## sodium orthoplumbate (Na4PbO4) [P-1], interstitial H atom (H_i), in the growth that favours it most
ML-r2SCAN with HSE06 band edges results
remark: further charges may be stable
defect formation energy at mid-gap: -0.11 eV

## Al22Hg9Ge9As40 [P2], Ga incorporated on the Ge sublattice (Ga_Ge)
an ML model of the study of a defect (r2SCAN, against HSE06's band edges) results
remark: further charges may be stable
energy of formation of the defect with the Fermi energy at the gap centre, in the growth limit that favours it: -0.06 eV

## ordered MgSn0.5Si0.5As2 [I-4], Al incorporated on the Si sublattice (Al_Si), in the growth that favours it most
ML-r2SCAN+rVV10 with HSE06 band edges results
remark: further charges may be stable
defect formation energy at mid-gap: 0.25 eV

## CaCO3 [Pnma], interstitial Be
an ML model of the study of a defect (r2SCAN, against HSE06's band edges) results
remark: further charges may be stable
energy of formation of the defect with the Fermi energy at the gap centre, in the growth limit that favours it: 3.15 eV

## ordered Sn0.5Si0.5O2 [P213], Cl incorporated on the O sublattice (Cl_O), in the growth that favours it most
ML-r2SCAN with HSE06 band edges results
remark: further charges may be stable
defect formation energy at mid-gap: 0.92 eV

## CuGa3As2Te2 [P-4m2], interstitial C, in the growth that favours it most
ML-r2SCAN+rVV10 with HSE06 band edges results
remark: further charges may be stable
defect formation energy at mid-gap: 3.98 eV

## lithium peroxide (Li2O2) [P-6m2], O vacancy (V_O), in the growth that favours it most
ML-r2SCAN with HSE06 band edges results
remark: further charges may be stable
defect formation energy at mid-gap: 0.45 eV

## Zn2SrO3 [Immm], Li incorporated on the Sr sublattice (Li_Sr), in the growth that favours it most
ML-r2SCAN with HSE06 band edges results
remark: further charges may be stable
defect formation energy at mid-gap: 0.64 eV

## ordered Cd0.75Zn0.25Te [I-42m], Cu incorporated on the Cd sublattice (Cu_Cd)
an ML model of the study of a defect (r2SCAN+rVV10, against HSE06's band edges) results
remark: further charges may be stable
energy of formation of the defect with the Fermi energy at the gap centre, in the growth limit that favours it: 0.18 eV

## SbSBr3 [Cmcm], Br vacancy, in the growth that favours it most
ML-r2SCAN+rVV10 with HSE06 band edges results
remark: further charges may be stable
defect formation energy at mid-gap: 0.66 eV

## samarium disilicate (Sm2Si2O7) [P-1], N incorporated on the O sublattice (N_O)
an ML model of the study of a defect (r2SCAN, against HSE06's band edges) results
remark: further charges may be stable
energy of formation of the defect with the Fermi energy at the gap centre, in the growth limit that favours it: 1.12 eV

## ordered Ga0.25Al0.75Sb [P-43m], Ag incorporated on the Ga sublattice (Ag_Ga), in the growth that favours it most
ML-r2SCAN+rVV10 with HSE06 band edges results
remark: further charges may be stable
defect formation energy at mid-gap: 1.32 eV

## Sr5As2Te2 [Cmcm], Sr vacancy (V_Sr), in the growth that favours it most
ML-r2SCAN+rVV10 with HSE06 band edges results
remark: further charges may be stable
defect formation energy at mid-gap: 1.86 eV

## In4Na2K3I9 [Immm], interstitial O atom (O_i)
an ML model of the study of a defect (r2SCAN+rVV10, against HSE06's band edges, with one trapped carrier's self-interaction removed) results
remark: further charges may be stable
energy of formation of the defect with the Fermi energy at the gap centre, in the growth limit that favours it: 0.97 eV

## AlLa3O6 [Cmc21], Pr incorporated on the La sublattice (Pr_La), in the growth that favours it most
ML-r2SCAN with HSE06 band edges results
remark: further charges may be stable
defect formation energy at mid-gap: 0.06 eV

## gallium arsenide (GaAs) [F-43m], Si incorporated on the Ga sublattice (Si_Ga), in the growth that favours it most
ML-r2SCAN+rVV10 with HSE06 band edges results
remark: further charges may be stable
defect formation energy at mid-gap: 0.36 eV

## YSrF5 [C2/c], Er incorporated on the Y sublattice (Er_Y), in the growth that favours it most
ML-r2SCAN with HSE06 band edges results
remark: further charges may be stable
defect formation energy at mid-gap: -0.08 eV

## CuAlBr4 [P-42c], Al vacancy, in the growth that favours it most
ML-r2SCAN with HSE06 band edges results
remark: further charges may be stable
defect formation energy at mid-gap: 0.66 eV

## calcium gallate (CaGa2O4) [Pna21], interstitial F atom (F_i), in the growth that favours it most
ML-r2SCAN with HSE06 band edges results
remark: further charges may be stable
defect formation energy at mid-gap: 1.49 eV

## Sb2S6O21 [P-1], interstitial H, in the growth that favours it most
ML-r2SCAN+rVV10 with HSE06 band edges results
remark: further charges may be stable
defect formation energy at mid-gap: 0.95 eV

## SnGeTe2 [R3m], interstitial Li, in the growth that favours it most
ML-r2SCAN+rVV10 with HSE06 band edges results
remark: further charges may be stable
defect formation energy at mid-gap: 0.88 eV

## ordered MgTe0.5S0.5 [I-42d], F incorporated on the S sublattice (F_S)
an ML model of the study of a defect (r2SCAN, against HSE06's band edges) results
remark: further charges may be stable
energy of formation of the defect with the Fermi energy at the gap centre, in the growth limit that favours it: 0.96 eV

## stibiotantalite (TaSbO4), C incorporated on the Sb sublattice (C_Sb)
an ML model of the study of a defect (r2SCAN, against HSE06's band edges, with one trapped carrier's self-interaction removed) results
remark: further charges may be stable
energy of formation of the defect with the Fermi energy at the gap centre, in the growth limit that favours it: 2.91 eV

## GaZn2TiTe4 [I-42m], Mg incorporated on the Ga sublattice (Mg_Ga)
an ML model of the study of a defect (r2SCAN, against HSE06's band edges) results
remark: further charges may be stable
energy of formation of the defect with the Fermi energy at the gap centre, in the growth limit that favours it: 0.15 eV